# Estimates from a network trained on simulations for materials that may not exist (not first-principles results)

Within ML-r²SCAN, the NiAs2–InAlAs2(110) interface is found to have an interface energy of 0.95 J/m².
a-La2O3–B2O3–P2O5 (53 mol% La2O3, 42 mol% B2O3, 5 mol% P2O5) was studied in ML-r2SCAN+rVV10 (remark: a learned potential made the glass), where its formation energy equals -3.32 eV/atom.
Within ML-r²SCAN, a (100)-oriented surface of gallium indium nitride (Ga2InN3) (space group Cmc21) is found to have an ionization energy of 5.72 eV.
a-Nb2O5–GeO2–MgO (52.7 mol% Nb2O5, 24.4 mol% GeO2, 22.9 mol% MgO) was studied in ML-r2SCAN with HSE06's shift (remark: a learned potential made the glass; this method failed a lab check), where its predicted Tauc gap equals 4.30 eV.
the Nb-Sn-Bi compound NbSn2Bi (space group P-1) was studied in ML-r²SCAN, where its bulk modulus equals 72 GPa.
A dilute Ge dopant in bismuth (Bi) (space group R-3m) was studied in ML-r2SCAN+rVV10, where its heat of solution from its element equals 0.67 eV.
Within ML-r²SCAN, a (110)-oriented surface of Ba-Sr-Zn compound BaSrZn10 (space group Pmmm) is found to have a work function of 3.08 eV.
Within ML-r2SCAN+rVV10, Be19H18ClNO (space group P-1) is found to have a hole mass of 5.3 m_e.
Within ML-r²SCAN, Tb2Mg2ZnS6 (space group P-1) is found to have a static dielectric constant of 18.2.
Chevrel-phase SrMo6Se8 was studied in ML-r²SCAN, where its predicted band gap equals 0.00 eV.
Within ML-r²SCAN, a (02-21)-oriented surface of yttrium molybdenum nitride (YMoN3) (space group R3c) is found to have a surface energy of 1.44 J/m².
Al3GaSi3O12 (space group I4/m) was studied in ML-r²SCAN (remark: without LO-TO splitting), where its highest zone-center phonon equals 1069 cm⁻¹.